compound & space group & method & remark & result \\
\hline
SnSe(100) (Pnma)/HfO2(110) (Pca2_1) heterostructure, coincidence cell 2 & - & ML-r²SCAN+rVV10 with HSE06 band edges & - & band offset VBM(SnSe) − VBM(HfO2) 3.11 eV \\
Sc4LiSbTe2 & P2/m, monoclinic & ML-DFT (r2SCAN) & - & free-carrier plasma frequency 2.83 eV \\
Nb3Te4(10-10) (P6_3/m) contact on RuP2(101) (Pnnm) & - & ML-r²SCAN+rVV10 with HSE06 band edges & this method failed a lab check & electron injection barrier 0.54 eV \\
K3MnAg4F18 & R-3m, rhombohedral & ML-DFT (r2SCAN) & - & predicted band gap 0.00 eV \\
Ti5Ru4Ir & P4/mmm, tetragonal & ML-DFT (r2SCAN) & - & predicted band gap 0.00 eV \\
Sr29La2O32 & I4/mmm & ML-hybrid DFT (HSE06) & - & electronic dielectric constant 3.28 \\
Ga0.875In0.125As–Ga0.8125In0.1875As heterointerface on GaAs(001) & - & ML-HSE06 + spin-orbit coupling & this method failed a lab check & band offset VBM(In0.125Ga0.875As) − VBM(In0.1875Ga0.8125As) -0.02 eV \\
amorphous Ge9S64Te27 & - & ML-r²SCAN+D3 & a learned potential made the glass & formation energy 0.01 eV/atom \\